Surrogate-model predictions

F-43m CuCl(110) with a P-6m2 MoP(10-11) overlayer
functional: ML-estimated r2SCAN+rVV10
remark: this method failed a lab check: work of separation
work of separation: 1.39 J/m²